Machine-learning estimates, not calculations

Zr(0001) [P63/mmc]/Y5Ge3(0001) [P63/mcm]
functional: surrogate r2SCAN+rVV10
work of separation per unit area: 2.81 J m⁻²

Nb21S8(100) [I4/m]/Nb3S4(11-20) [P63/m]
functional: surrogate r2SCAN+rVV10
work of separation per unit area: 2.18 J m⁻²

Ca2ZnN2(001) [I4/mmm]/MgTe2(100) [Pa-3]
functional: surrogate r2SCAN+rVV10
work of separation per unit area: 0.51 J m⁻²

LaMg3(110) [Fm-3m]/Zr2Se(110) [Pnnm]
functional: surrogate r2SCAN+rVV10
work of separation per unit area: 1.99 J m⁻²